Neither calculated nor measured, every value below is a machine-learned model's estimate of what the named method would find. Some random noise has been added.

Modelling Ca on Ge's site next to In on Ge's site in diamond-cubic Ge (Fd-3m) with surrogate hybrid DFT (HSE06), one finds that the binding energy (positive if they attract) (between neutral defects) is about 0.9 eV.
The short answer is that the surrogate DFT (r2SCAN) interfacial dopant segregation energy for an extra F atom between lattice sites where CoSi2 meets Ge(110) (remark: an idealized interface) is -0.6 eV.
Checked the surrogate hybrid DFT (HSE06) E_bind for neutral defects (isolated defects minus complex) for the N_i–Cr_Ge complex in diamond-cubic germanium (#227) and got about 2.9 eV.
The value we adopt for the surrogate hybrid DFT (HSE06) attachment energy (one extra neutral interstitial joining a neutral cluster, positive if bound) of the defect in Si-I made by adding interstitial Pt to a dopant-vacancy complex of composition S2V is 3.11 eV.
Here the binding energy (positive if they attract) (between neutral defects) for the Cl_O–Mo_Be complex in bromellite (BeO) is given by surrogate hybrid DFT (HSE06) as about 0.0 eV.
For Na on Ge's site next to Pt on Ge's site in diamond-cubic Ge (Fd-3m), we find the surrogate hybrid DFT (HSE06) binding energy (energy released on pairing) for neutral pair from neutral constituents to be about 1.21 eV.
Method: surrogate DFT (r2SCAN); property: interfacial segregation energy; structure: the Cu_i defect at the interface between Al and Ge(100) (remark: an idealized interface); value: -2.0 eV.
The surrogate DFT (r2SCAN) functional places the work of separation after relaxation for Pd(111) on CaO(110) (rock salt structure) with C at a coverage of 0.50 ML between them (remark: not checked against measurements) at about 2.1 J/m^2.
Estimated pair binding energy (neutral defects, positive if bound) for Al on Si's site next to Br on Si's site in diamond cubic Si (Fd-3m) (surrogate hybrid DFT (HSE06)): 2.3 eV.
The overall cluster binding energy (all species neutral, positive when more stable than the fully separated parts) obtained with surrogate hybrid DFT (HSE06) for a single Sn2SbV defect in α-Ge is 2.9 eV.
The work of separation (relaxed, with the impurity staying on whichever surface gives the lower energy) for HfC(001) (rock salt structure) covered first with 2.8 atoms/nm² of C and then with Ti(0001) (remark: this method has passed no lab check, and failed one on pairs that react), according to surrogate r²SCAN+rVV10, is 3.5 J/m^2.
Q: What is the surrogate hybrid DFT (HSE06) pairing energy for neutral defects (isolated defects minus complex) for N on Ge's site next to Sb on Ge's site in zinc-blende SiGe (F-43m, an ordered alloy)? A: 0.6 eV.
In the surrogate DFT (r2SCAN) description of Al occupying one Ge site at the buried interface of Cu-covered Ge(100) (remark: an idealized interface), the segregation energy (minimum dopant energy over interface sites minus its energy within the semiconductor) is -0.7 eV.
Here the best-site segregation energy (interface minus semiconductor interior) for the C_Si substitutional defect at the buried interface of Zr6FeAl2-covered Si(100) (remark: an idealized interface) is given by surrogate DFT (r2SCAN) as -0.9 eV.
